NaAlP2S6 [C2]
functional: ML-r²SCAN, averaged at 300 K, over all directions
⟨mh*⟩: 1.83 m₀

Pa3Co2Si4 [C2/c]
functional: ML-r²SCAN
plasma frequency ωp: 1.56 eV

Mg3Pd2Al [Fd-3m]
functional: ML-r²SCAN
remark: without LO-TO splitting
maximum zone-center phonon frequency (no LO-TO splitting): 335 cm^-1

IrPd2Al2Bi [I4/mmm]
functional: ML-r²SCAN
plasma frequency ωp: 5.28 eV

IrO2(101) [P42/mnm] on top of Al2O3(11-23) [R-3c]
functional: ML-r²SCAN+rVV10 with HSE06 band edges
remark: this method failed a lab check
electron Schottky barrier: 5.26 eV

ruthenium metal (Ru) [P63/mmc], dilute solid solution of nickel
functional: ML-r²SCAN
E_sol relative to the pure solute element: 0.51 eV

KNa2PSe4 [P-421c]
functional: ML-r²SCAN+rVV10
mh: 1.41 m₀

HgCd7Se8 [F-43m], (100) surface, from the bulk band edges
functional: ML-HSE06
ionisation energy: 5.91 eV

SiTe2(01-11) [P-3m1] on top of LaAlO3(110) [Pm-3m]
functional: ML-r²SCAN+rVV10 with HSE06 band edges
remark: this method failed a lab check
electron Schottky barrier: 1.71 eV

amorphous Si-Y-Sc-O-N (cation ratio Si:Y:Sc = 62:24:14, N/(N+O) = 0.05)
functional: ML-HSE06
remark: a learned potential made the glass
estimated electronic band gap taking tail states into account: 5.19 eV

Ru4IrSe [C2/m]
functional: ML-r²SCAN
plasma frequency ωp: 4.46 eV

ScCa3H [Pm-3m]
functional: ML-r²SCAN
E_form: -0.07 eV atom⁻¹

CaMgGe2O6 [C2/c], substitutional Li on the Mg site
functional: ML-DD-RSH-CAM
remark: further charges may be stable
trap level Et − Ev (0/-1): 2.58 eV

Zn2SnO4(010) [Imma] [spinel (110)]/B(01-12) [R-3m] heterojunction
functional: ML-r²SCAN+rVV10 with HSE06 band edges
valence band offset of Zn2SnO4 with respect to B: -2.51 eV

Rb6Al3Ag4GeF21 [P1]
functional: ML-HSE06
estimated electronic band gap: 4.16 eV

PrN(100) [Fm-3m]/BaTe(100) [Fm-3m] heterojunction
functional: ML-r²SCAN+rVV10 with HSE06 band edges
remark: 4f levels left out
valence band offset of PrN with respect to BaTe: 0.71 eV

Sn4W2O9 [C2/c], (100) surface, from the bulk band edges
functional: ML-HSE06
ionisation energy: 4.95 eV

4H-SiC(000-1) covered by YSe
functional: ML-r²SCAN with HSE06 band edges
remark: this method failed a lab check
electron Schottky barrier: 2.85 eV

Hf3Pd2Cu2As4 [Pm]
functional: ML-r²SCAN
estimated electronic band gap: 0.00 eV

LaCu3F12 [R-3c]
functional: ML-r²SCAN
mh: 13.6 m₀

elemental tin (Sn) [R-3m], dilute solid solution of antimony
functional: ML-r²SCAN+rVV10
E_sol relative to the pure solute element: 0.21 eV

amorphous Ga–Sb–Te–Se (5 at.% Ga, 15 at.% Sb, 29 at.% Te and 51 at.% Se)
functional: ML-HSE06
remark: a learned potential made the glass
estimated electronic gap not counting tail states: 1.36 eV

K2MgHfSe4 [P2/m]
functional: ML-G0W0 with spin-orbit coupling
estimated electronic band gap: 2.14 eV

Mn2VBr6 [C2/m]
functional: ML-r²SCAN+rVV10
mh: 7.1 m₀

NaSbO3/LaGaO3, pseudomorphic on AgNbO3(001)
functional: an ML model of a dielectric-dependent hybrid with spin–orbit coupling
remark: this method failed a lab check
conduction band offset of LaGaO3 with respect to NaSbO3: 3.15 eV

LaY3PPtS2 [Fddd], (112) surface
functional: ML-r²SCAN+rVV10
work function Φ: 3.05 eV

GaN/a-Sm0.7Si0.3O1.65 interface
functional: ML-r²SCAN with hybrid band edges
remark: a learned potential made the glass; this method failed a lab check; 4f levels left out
conduction band offset of Sm0.7Si0.3O1.65 with respect to GaN: 2.14 eV

MgAl2S4 [Fd-3m]
functional: ML-r²SCAN, quasi-harmonic to first order
mean linear thermal expansion coefficient at 300 K from r2SCAN: 7.7 10⁻⁶/K

CuSnIrS4 [Imma]
functional: ML-r²SCAN+rVV10
effective mass of electrons: 0.44 m₀

MoV on an a-Al2O3 substrate
functional: ML-r²SCAN
remark: a learned potential made the glass
unrelaxed W_sep: 2.54 J/m²

LuNi4P2 [P42/mnm]
functional: ML-r²SCAN
shear modulus: 85 GPa

Sr3Mg2Zn3Sn2Ir6 [Fm-3m]
functional: ML-r²SCAN
bulk resistivity at room temperature: 46.1 μΩ cm